Surrogate-model predictions for real and hypothetical materials:

When Ca$_{12}$P$_{5}$N$_{2}$ (C2/m) is calculated with ML-r2SCAN+rVV10, the shear modulus μ is 24.6 GPa.